Within ML-r²SCAN+rVV10, GeSb6I2 (P-3m1, trigonal) is found to have an energy of formation of -0.09 eV/atom.
Within ML-r2SCAN, CoPdMnNb (F-43m, cubic) is found to have an energy of formation of -0.14 eV/atom.
GaIn7Fe6O21 (P63/m, hexagonal) was studied in ML-r²SCAN+U, where its energy of formation equals -1.82 eV/atom.
TiTeS (P63mc) was studied in ML-r²SCAN+rVV10, where its energy of formation equals -1.16 eV/atom.
Within ML-HSE06, La2Te2O (Cmc21, orthorhombic) is found to have an energy of formation of -2.49 eV/atom.
Hf2Te3 (P-4m2, tetragonal) was studied in ML-r²SCAN+rVV10, where its energy of formation equals -0.77 eV/atom.
Within ML-r2SCAN, Zr4Ga3GePt4 (C222, orthorhombic) is found to have an energy of formation of -1.04 eV/atom.
Cs2PuOCl5 (P1) was studied in ML-r²SCAN+U+rVV10, where its energy of formation equals -2.24 eV/atom.
Within ML-r2SCAN, Nb7N9 (P3121, trigonal) is found to have an energy of formation of -1.21 eV/atom.
CoInSe3 (R3m, rhombohedral) was studied in ML-r²SCAN+rVV10, where its energy of formation equals -0.43 eV/atom.
LaRhTe (F-43m) was studied in ML-r2SCAN, where its energy of formation equals -1.27 eV/atom.
Ca4Ge3As4P2 (Cc, monoclinic) was studied in ML-r2SCAN, where its energy of formation equals -0.82 eV/atom.
Within ML-PBEsol, RuTiLa (Pca21, orthorhombic) is found to have an energy of formation of -0.27 eV/atom.
As3CuAl6 (P4/mmm, tetragonal) was studied in ML-r2SCAN, where its energy of formation equals -0.21 eV/atom.
Ba6Ga2FeGe6 (Pnma) was studied in ML-r2SCAN, where its energy of formation equals -0.59 eV/atom.
Within ML-r2SCAN, BaZn3O4 (P6522) is found to have an energy of formation of -1.89 eV/atom.
Co3FeSi8 (Pm-3m, cubic) was studied in ML-r2SCAN, where its energy of formation equals -0.37 eV/atom.
Within ML-r²SCAN+U, Mo2Fe2AlO7 (P1, triclinic) is found to have an energy of formation of -2.09 eV/atom.
Al8Pd3Y3 (C2/m, monoclinic) was studied in ML-r2SCAN, where its energy of formation equals -0.74 eV/atom.
Within ML-r²SCAN+rVV10, LaZn3Te7Ir2Pt9 (P-62m, hexagonal) is found to have an energy of formation of -0.40 eV/atom.
Ti10Hg2PbB16 (P3m1) was studied in ML-r2SCAN, where its energy of formation equals -0.93 eV/atom.
Within ML-r²SCANh, potassium phosphide (Fm-3m, cubic) is found to have an energy of formation of -0.32 eV/atom.
Within ML-r2SCAN, Ru3Au2Sc (P4/mmm, tetragonal) is found to have an energy of formation of -0.10 eV/atom.
U4Mn5Mo2C10 (P312) was studied in ML-PBEsol, where its energy of formation equals -0.17 eV/atom.
orthorhombic NiLi2O2 was studied in ML-r²SCAN+rVV10, where its energy of formation equals -1.66 eV/atom.
Pt2Ir3Co2 (I4/mmm, tetragonal) was studied in ML-r2SCAN, where its energy of formation equals 0.00 eV/atom.
Within ML-r²SCAN+U+rVV10, BaCu3Sn4O12 (Im-3) is found to have an energy of formation of -1.74 eV/atom.
Within ML-r2SCAN, InGa3Ni9Cr3 (P4/mmm, tetragonal) is found to have an energy of formation of -0.17 eV/atom.
ScAu3S6 (C2/m, monoclinic) was studied in ML-r2SCAN, where its energy of formation equals -0.49 eV/atom.
Within ML-PBE0, NbSc2LiO6 (R-3, rhombohedral) is found to have an energy of formation of -3.14 eV/atom.
Within ML-r2SCAN, Ti2HfN3 (P63/mmc, hexagonal) is found to have an energy of formation of -1.87 eV/atom.
Within ML-r²SCAN+U, MoScO4 (Pbcn, orthorhombic) is found to have an energy of formation of -2.79 eV/atom.